Machine-learning estimates, not calculations

At the ML-estimated r²SCAN+rVV10 level, a film of SrHg(100) (Pm-3m) on MgB<sub>4</sub>(101) (Pnma) (remark: this method failed a lab check: work of separation) shows an ideal work of separation (W<sub>sep</sub>) of 1.9 J/m².
According to ML-estimated r²SCAN+rVV10, a film of CoSn<sub>2</sub>(101) (I4/mcm) on VH<sub>2</sub>(111) (Fm-3m) has an ideal work of separation (W<sub>sep</sub>) of 1.4 J/m².
At the ML-estimated r²SCAN+rVV10 level, P63/mmc Ti2AlN(0001) on P-31c Ti6O(0001) shows an ideal work of separation (W<sub>sep</sub>) of 4.9 J/m².
At the ML-estimated r²SCAN+rVV10 level, P63/mmc Ta3AlC2(0001) on R-3m KYS2(0001) (remark: this method failed a lab check: work of separation) shows an ideal work of separation (W<sub>sep</sub>) of 0.4 J/m².
At the ML-estimated r²SCAN+rVV10 level, a film of CoPt(001) (P4/mmm) on AuI(001) (P4<sub>2</sub>/ncm) (remark: this method failed a lab check: work of separation) shows an ideal work of separation (W<sub>sep</sub>) of 0.9 J/m².
According to ML-estimated r²SCAN+rVV10, a film of ThS<sub>2</sub>(011) (Pnma) on MnF<sub>2</sub>(100) (P4<sub>2</sub>/mnm) has an ideal work of separation (W<sub>sep</sub>) of 0.9 J/m².
According to ML-estimated r²SCAN+rVV10, a film of BP(110) (F-43m) on ZnSnSb<sub>2</sub>(110) (I-42d) has an ideal work of separation (W<sub>sep</sub>) of 1.1 J/m².
According to ML-estimated r²SCAN+rVV10, Ti(0001) on top of Ca-terminated CaZrO<sub>3</sub>(010) (remark: this method failed a lab check: a work of adhesion's change between two substrates) has a separation work of 1.8 J/m².
At the ML-estimated r²SCAN+rVV10 level, a film of Nd<sub>2</sub>O<sub>2</sub>Se(0001) (P-3m1) on InF<sub>3</sub>(0001) (R-3c) shows an ideal work of separation (W<sub>sep</sub>) of 1.1 J/m².
At the ML-estimated r²SCAN+rVV10 level, a film of BaAg<sub>5</sub>(0001) (P6/mmm) on LaS(100) (Fm-3m) shows an ideal work of separation (W<sub>sep</sub>) of 1.1 J/m².
According to ML-estimated r²SCAN+rVV10, Pm-3m ScPd3(100) on P-6m2 ZrTe(10-10) has an ideal work of separation (W<sub>sep</sub>) of 1.9 J/m².
At the ML-estimated r²SCAN+rVV10 level, a film of GdTaO<sub>4</sub>(11-1) (P2/c) on RuSb<sub>2</sub>(101) (Pnnm) shows an ideal work of separation (W<sub>sep</sub>) of 0.6 J/m².
According to ML-estimated r²SCAN+rVV10, a film of Pd(111) (Fm-3m) on YSi<sub>2</sub>(11-20) (P6/mmm) has an ideal work of separation (W<sub>sep</sub>) of 3.8 J/m².
According to ML-estimated r²SCAN+rVV10, a film of Sn(110) (I4<sub>1</sub>/amd) on ZrO<sub>2</sub>(001) (P4<sub>2</sub>/nmc) (remark: this method failed a lab check: work of separation) has an ideal work of separation (W<sub>sep</sub>) of 0.5 J/m².
According to ML-estimated r²SCAN+rVV10, a film of Zr<sub>5</sub>Al<sub>3</sub>C(10-10) (P6<sub>3</sub>/mcm) on CaSnO<sub>3</sub>(10-14) (R-3) (remark: this method failed a lab check: work of separation) has an ideal work of separation (W<sub>sep</sub>) of 2.5 J/m².
According to ML-estimated r²SCAN+rVV10, a film of CrB(111) (Cmcm) on CuPN<sub>2</sub>(101) (I-42d) (remark: this method failed a lab check: work of separation) has an ideal work of separation (W<sub>sep</sub>) of 2.4 J/m².
According to ML-estimated r²SCAN+rVV10, a film of SnO<sub>2</sub>(110) (P4<sub>2</sub>/mnm) on InOF(011) (Fddd) has an ideal work of separation (W<sub>sep</sub>) of 1.7 J/m².
At the ML-estimated r²SCAN+rVV10 level, a film of ZrGe(110) (Pnma) on CsPbCl<sub>3</sub>(100) (Pm-3m) (remark: this method failed a lab check: work of separation) shows an ideal work of separation (W<sub>sep</sub>) of 0.8 J/m².
At the ML-estimated r²SCAN+rVV10 level, a film of Ca<sub>3</sub>BiN(100) (Pm-3m) on K<sub>2</sub>PtS<sub>2</sub>(001) (Immm) shows an ideal work of separation (W<sub>sep</sub>) of 0.7 J/m².
According to ML-estimated r²SCAN+rVV10, a film of Os(0001) (P6<sub>3</sub>/mmc) on Ta<sub>2</sub>C(01-11) (P-3m1) has an ideal work of separation (W<sub>sep</sub>) of 4.9 J/m².
At the ML-estimated r²SCAN+rVV10 level, I4/mmm Pa(110) on Pnma IrSi(010) shows an ideal work of separation (W<sub>sep</sub>) of 4.9 J/m².
According to ML-estimated r²SCAN+rVV10, a film of VN(100) (Fm-3m) on Zn<sub>2</sub>SnO<sub>4</sub>(010) (Imma) [spinel (110)] (remark: this method failed a lab check: work of separation) has an ideal work of separation (W<sub>sep</sub>) of 2.4 J/m².
According to ML-estimated r²SCAN+rVV10, a film of YPt<sub>2</sub>(110) (Fd-3m) on TiB<sub>2</sub>(0001) (P6/mmm) has an ideal work of separation (W<sub>sep</sub>) of 5 J/m².
At the ML-estimated r²SCAN+rVV10 level, a film of ScAs(100) (Fm-3m) on TiB<sub>2</sub>(10-12) (P6/mmm) shows an ideal work of separation (W<sub>sep</sub>) of 2.1 J/m².
At the ML-estimated r²SCAN+rVV10 level, a film of TbMg(110) (Pm-3m) on Nb<sub>4</sub>O<sub>5</sub>(100) (P4<sub>2</sub>/nmc) shows an ideal work of separation (W<sub>sep</sub>) of 2.9 J/m².
According to ML-estimated r²SCAN+rVV10, a film of Hf<sub>3</sub>Si<sub>2</sub>(110) (P4/mbm) on CdSnP<sub>2</sub>(110) (I-42d) (remark: this method failed a lab check: work of separation) has an ideal work of separation (W<sub>sep</sub>) of 3.1 J/m².
At the ML-estimated r²SCAN+rVV10 level, Im-3m Cs(100) on Pm-3m KMgF3(100) (remark: this method failed a lab check: work of separation) shows an ideal work of separation (W<sub>sep</sub>) of 0.2 J/m².
According to ML-estimated r²SCAN+rVV10, a film of ScB<sub>2</sub>(10-11) (P6/mmm) on Si(110) (Fd-3m) (remark: this method failed a lab check: work of separation) has an ideal work of separation (W<sub>sep</sub>) of 2.7 J/m².
At the ML-estimated r²SCAN+rVV10 level, a film of ZrNi<sub>3</sub>(10-11) (P6<sub>3</sub>/mmc) on In(101) (I4/mmm) shows an ideal work of separation (W<sub>sep</sub>) of 3.2 J/m².
According to ML-estimated r²SCAN+rVV10, Fm-3m Rh(110) on Pm-3m PbTiO3(110) (remark: this method failed a lab check: work of separation) has an ideal work of separation (W<sub>sep</sub>) of 2.2 J/m².
According to ML-estimated r²SCAN+rVV10, a film of Sn<sub>2</sub>S<sub>3</sub>(001) (Pnma) on MgTe(10-10) (P6<sub>3</sub>mc) has an ideal work of separation (W<sub>sep</sub>) of 0.3 J/m².
According to ML-estimated r²SCAN+rVV10, a film of TiSi<sub>2</sub>(010) (Fddd) on NdCd(111) (Pm-3m) has an ideal work of separation (W<sub>sep</sub>) of 2.5 J/m².